Machine-learning estimates for known or invented materials:

- LiBa2BiO6 (C2/m): ML-r²SCAN predicted minimum vertical band gap in the presence of SOC 1.7 eV
- CaCuTiTe3 (C2/m): ML-HSE06 predicted minimum vertical band gap in the presence of SOC 0.8 eV